| crystal | space group | theory | birefringence |
|---|---|---|---|
| Zn4LaW3O12 | C2/m, monoclinic | ML-hybrid DFT (HSE06) | 0.205 |
| La2In4Se9 | P-3c1, trigonal | ML-r²SCAN and r²SCAN+rVV10 | 0.047 |
| Zn2SiGeC2O2 | Pca21 | ML-r²SCAN+U and HSE06 | 0.125 |
| Ruddlesden–Popper Ba3Zr2O7 | - | ML-PBE0, of the electrons alone, at long wavelengths | 0.017 |
| La2GeCl2 | P-3m1, trigonal | ML-r²SCAN and r²SCAN+rVV10 | 1.045 |
| Ca2Tl(PO4)2 | C2/m | ML-r²SCAN and HSE06 | 0.095 |
| Ba2Ag(VO4)2 | C2/m, monoclinic | ML-r²SCAN and HSE06 | 0.334 |
| BeSiAs2 | I-42d, tetragonal | ML-DFT (r2SCAN) | 0.019 |
| ZrO3 | Cmcm, orthorhombic | ML-r²SCAN and r²SCAN+rVV10 | 0.249 |
| Sc2GaCrO6 | R3 | ML-hybrid DFT (HSE06) | 0.046 |
| H2Ti5Mo3O20 | Pnc2, orthorhombic | ML-r²SCANh, of the electrons alone, at long wavelengths | 0.148 |
| AlTeS | P2_1/c, monoclinic | ML-r²SCAN and r²SCAN+rVV10 | 0.815 |
| TaV2O8 | Cm, monoclinic | ML-hybrid DFT (HSE06) | 0.224 |
| AgFeF3 | Cmcm, orthorhombic | ML-hybrid DFT (HSE06) | 0.032 |
| NiUO4 | P21/c | ML-hybrid DFT (HSE06) | 0.141 |
| Zn5As8 | R3m, rhombohedral | ML-hybrid DFT (HSE06) | 0.067 |